Estimates, from a fitted model

// PbI2O2: ML-estimated direct gap E_g^d is 0.70 electron volts
// Rh1.52Fe0.48O3: ML-estimated direct gap E_g^d is 0.69 electron volts
// SiAu4C4 (P6_3mc): ML-estimated direct gap E_g^d is 2.91 electron volts